Output of a DFT surrogate for possibly hypothetical materials (not calculations)

When lead-site aluminum in Pb2Te3O8 (Cmcm) (in the growth environment that most promotes this defect) is calculated with ML-r²SCAN with HSE06 band edges (remark: further charges may be stable), the energy of defect formation with the Fermi level at the gap centre is 1.54 eV. When MgLa2SiO6 (R-3) is calculated with ML-DFT-r2SCAN, the formation energy is -3.47 eV atom⁻¹.